Sr2Mn3CdSiO8 [Ima2], (110) surface / ML-r2SCAN+U+rVV10 / surface energy 1.22 J/m²
TaF4 homobilayer / ML-r2SCAN+rVV10 (remark: this method failed a lab check) / interfacial work of separation 0.444 J/m²